Throughout this document, values are a machine-learned model's estimates of what the named functional would produce, not calculations or measurements. Some random noise has been added.

The ML-HSE06 neutral-pair binding energy for a single W adatom immediately neighbouring the Al-on-Mo substitution in monolayer MoSe₂ is about 1.9 eV.
In the ML-HSE06 description of a germanium–chlorine defect pair (Ge_Ga–Cl_P) in GaP, the association energy (neutral pair from neutral constituents, positive if bound) is about 0.53 eV.
Entry for interstitial Cr next to interstitial O in HfZrO4 (Pc, an ordered alloy): ML-HSE06 Eb (neutral defects, energy cost of separating the pair) = about 4.7 eV.
As for the Sc_i-Ti_i complex in zinc blende ZnS, the binding energy (positive if they attract) (between neutral defects) with ML-HSE06 comes out at 1.5 eV.
With ML-HSE06, the binding energy of the complex (positive means attraction) for neutral pair from neutral constituents for C on O's site next to P on O's site in wurtzite ZnO (P63mc) is 1.2 eV.
For the 1NN complex of Li occupying one W site with a single Cl adatom in monolayer WSe₂, the pair binding energy (energy of the isolated neutral defects minus that of the neutral pair) at the ML-HSE06 level of theory is 1.4 eV.
System: the bismuth-bismuth pair (BiSe–BiSe) in zinc-blende ZnSe; functional: ML-HSE06; pair binding energy (positive if bound) for neutral pair from neutral constituents: 0.81 eV.
ML-HSE06 binding energy (positive if they attract) (between neutral defects) for the Fe–Bi complex (Fe$_{\mathrm{Zr}}$–Bi$_{\mathrm{O}}$) in baddeleyite (zirconium dioxide): 4.1 eV.
Based on ML-HSE06, the binding energy (energy released when two neutral defects form a neutral pair) for monolayer WSe₂ with the Cl-on-Se substitution sitting right next to an adsorbed Na atom is estimated at about 1.15 eV.
We report the ML-HSE06 binding energy (positive if they attract) (between neutral defects) for a cobalt interstitial defect paired with a molybdenum interstitial defect (Co(i)–Mo(i)) in m-hafnia as 0.2 eV.
The value we adopt for the ML-HSE06 defect-pair binding energy of the nearest-neighbour pair of an extra Pt atom on the monolayer and substitutional O on the Se site in monolayer MoSe₂ (remark: all defects neutral) is 0.37 eV.
Checked the ML-HSE06 pair binding energy for neutral pair from neutral constituents (positive if bound) for an interstitial oxygen atom neighboring an interstitial sodium atom in ZnSe and got 1.8 eV.
The short answer is that the ML-HSE06 E_bind (positive means attraction) for neutral defects for the Ru interstitial neighboring the Ta interstitial (Ru_i–Ta_i) in CuAu-I ordered InGaAs2 (ordered arrangement of the alloy atoms) is 2.26 eV.
For a pair made of C on the As site and Pd in an interstitial position in zinc-blende aluminum arsenide (F-43m, #216), we find the ML-HSE06 E<sub>bind</sub> (neutral pair from neutral constituents, energy released on pairing) to be 1.48 eV.
